Estimates for ideal, clean interfaces

compound; theory; remark; work of separation W_sep [J/m2]
PdAs2(100) on HgIn(10-14); ML-estimated r2SCAN+rVV10; -; 1.36
cubic TaN(100) on Ba2ZnN2(001); ML-estimated r2SCAN+rVV10; this method failed a lab check: work of separation; 0.93